Neural-network predictions (not simulated directly):

Calculations on BaWTeO5H2 (P21/c, #14) with ML-DFT-r2SCAN (remark: without LO-TO splitting) yield a highest optical phonon frequency at Γ of 3107 cm-1.